compound & symmetry & system & functional & remark & result \\
\hline
Ag2S3 & Fdd2 & Ge substitutional on S (Ge_S) & an ML model of the study of a defect (r²SCAN+rVV10, against HSE06's band edges) & further charges may be stable & mid-gap defect formation energy in the most favourable chemical-potential limit 1.02 eV \\
TlAgS & Pnma & Pb substitutional on Tl (Pb_Tl), Δμ at the growth limit of lowest defect ΔHf & ML-r²SCAN+rVV10 with HSE06 band edges & further charges may be stable & midgap formation energy 0.59 eV \\
Cu2ZnSiTe4 & I-42m & Al substitutional on Zn (Al_Zn), Δμ at the growth limit of lowest defect ΔHf & ML-r²SCAN+rVV10 with HSE06 band edges & further charges may be stable & midgap formation energy 0.68 eV \\
Sr3Nb6Si4O26 & P-62m & Si-on-Nb antisite defect (Si_Nb), Δμ at the growth limit of lowest defect ΔHf & ML-r²SCAN with HSE06 band edges & further charges may be stable & midgap formation energy 1.01 eV \\
ScVO4 & I4_1/a & N substitutional on O (N_O), Δμ at the growth limit of lowest defect ΔHf & ML-r²SCAN with HSE06 band edges & further charges may be stable & midgap formation energy 3.28 eV \\
Sr7Zr(BO3)6 & R-3 & In on Sr's site, in the growth that favours it most & ML-r²SCAN with HSE06 band edges & further charges may be stable & midgap formation energy 0.67 eV \\
Cs2PbSe2 & P2_1/c & N substitutional on Se (N_Se) & an ML model of the study of a defect (r²SCAN+rVV10, against HSE06's band edges) & further charges may be stable & mid-gap defect formation energy in the most favourable chemical-potential limit 3.32 eV \\
Sr2GaTaO6 & I4/m & F substitutional on O (F_O), Δμ at the growth limit of lowest defect ΔHf & ML-r²SCAN with HSE06 band edges & further charges may be stable & midgap formation energy 0.28 eV \\
chalcopyrite GaAlN2 & - & Mg substitutional on Ga (Mg_Ga), Δμ at the growth limit of lowest defect ΔHf & ML-r²SCAN with HSE06 band edges & further charges may be stable & midgap formation energy 0.86 eV \\
Cu2CdSiTe4 & I-42m & C substitutional on Te (C_Te), Δμ at the growth limit of lowest defect ΔHf & ML-r²SCAN+rVV10 with HSE06 band edges & further charges may be stable & midgap formation energy 3.68 eV \\
arsenopyrite-type RhSb2 & - & As substitutional on Sb (As_Sb), Δμ at the growth limit of lowest defect ΔHf & ML-r²SCAN with HSE06 band edges & further charges may be stable & midgap formation energy 0.16 eV \\
Lu2Nb2Tl2Bi4S15 & Cmcm & interstitial S, in the growth that favours it most & ML-r²SCAN+rVV10 with HSE06 band edges & further charges may be stable & midgap formation energy 0.70 eV \\
Cs2La2ZrO6 & C2/c & H interstitial defect (H_i), Δμ at the growth limit of lowest defect ΔHf & ML-r²SCAN with HSE06 band edges & further charges may be stable & midgap formation energy 0.51 eV \\
CaZrS3 & Pnma & Ni on Zr's site, in the growth that favours it most & ML-r²SCAN with HSE06 band edges & further charges may be stable & midgap formation energy 1.56 eV \\
WS2 & P6_3/mmc & Mn substitutional on W (Mn_W) & an ML model of the study of a defect (r²SCAN+rVV10, against HSE06's band edges) & further charges may be stable & mid-gap defect formation energy in the most favourable chemical-potential limit 1.80 eV \\
Mg3N2 & Ia-3 & H interstitial defect (H_i), Δμ at the growth limit of lowest defect ΔHf & ML-r²SCAN with HSE06 band edges & further charges may be stable & midgap formation energy 0.33 eV \\